Approximate values from a learned model for real and hypothetical materials

According to ML-r²SCAN, tetragonal Sr$_5$GaGe$_2$ (I4/mcm) has a mean interband ε2 from 800 to 2500 nm of 13. According to ML-r²SCAN, SrInPd2Zn2 (P-3m1) has a mean interband ε2 from 800 to 2500 nm of 27. At the ML-r²SCAN level, tetragonal Ta$_2$SiB$_2$ (P4/mbm) shows a mean interband ε2 from 800 to 2500 nm of 42. At the ML-r²SCAN level, orthorhombic Sc$_6$Zn$_2$Ga (Immm) shows a mean interband ε2 from 800 to 2500 nm of 42.